* amorphous hydrogen (density 2.869 g/cm³): ML-r2SCAN+rVV10 (remark: a learned potential made the glass) Young's modulus 231 GPa